Estimated by a model fitted to DFT

With ML-estimated r2SCAN+rVV10, we obtain for I-4 ZnGa2Se4(100) on Fm-3m MgS(100) a work of separation of 0.19 J/m². Calculations on tetragonal BaTiO$_{3}$(210) on ZnSiO$_{3}$(100) with ML-estimated r2SCAN+rVV10 yield a work of separation of 1.49 J/m². With ML-estimated r2SCAN+rVV10, we obtain for I4/mmm In(001) on P63/mmc MoSe2(0001) (remark: this method failed a lab check: work of separation) a work of separation of 0.41 J/m². With ML-estimated r2SCAN+rVV10, we obtain for Fe$_{3}$O$_{4}$(111) on TiAl(101) a work of separation of 3.09 J/m².